Estimates for ideal, clean interfaces

| Formula | Method | Remark | Work of separation [J m⁻²] |
|---|---|---|---|
| CrB-type TaB(010)/β′-TaRu(110) | ML-estimated r²SCAN+rVV10 | - | 5.75 |
| cubic BeS(110)/orthorhombic MgSiN2(010) | ML-estimated r²SCAN+rVV10 | - | 1.02 |
| tetragonal CrO2(110)/cubic CsCl(110) | ML-estimated r²SCAN+rVV10 | this method failed a lab check: work of separation | 0.43 |
| Fm-3m Al(100) on Pnnm In4Se3(100) | ML-estimated r²SCAN+rVV10 | this method failed a lab check: work of separation | 0.93 |
| fcc Pt(111)/cubic NiMnSb(111) | ML-estimated r²SCAN+rVV10 | - | 4.43 |
| P63/mcm Sc5Ge3(10-10) on P63/mcm Zr5Al3C(10-11) | ML-estimated r²SCAN+rVV10 | - | 2.93 |
| tetragonal Ta2B(101)/CrB-type NiB(010) | ML-estimated r²SCAN+rVV10 | - | 4.35 |
| orthorhombic TaNi3(001)/rhombohedral CdCl2(0001) | ML-estimated r²SCAN+rVV10 | this method failed a lab check: work of separation | 0.45 |
| rhombohedral KErS2(0001)/cubic Ge(100) | ML-estimated r²SCAN+rVV10 | - | 0.35 |
| cubic Fe3O4(100)/hexagonal Na3P(0001) | ML-estimated r²SCAN+rVV10 | this method failed a lab check: work of separation | 1.17 |
| cubic CdF2(111)/rhombohedral CrBr3(0001) | ML-estimated r²SCAN+rVV10 | - | 0.31 |
| ZrSi2-type HfGe2(010)/PbFCl-type CaHBr(001) | ML-estimated r²SCAN+rVV10 | this method failed a lab check: work of separation | 0.55 |
| Fm-3m Ca(110) on I4/mmm MoSi2(110) | ML-estimated r²SCAN+rVV10 | - | 1.85 |
| orthorhombic Nb3B4(001)/rock-salt KH(110) | ML-estimated r²SCAN+rVV10 | this method failed a lab check: work of separation | 1.21 |
| cubic SrTl(100)/tetragonal CaHCl(001) | ML-estimated r²SCAN+rVV10 | this method failed a lab check: work of separation | 0.27 |
| Fd-3m ZrW2(111) on Pm-3m HoRh(110) | ML-estimated r²SCAN+rVV10 | - | 3.92 |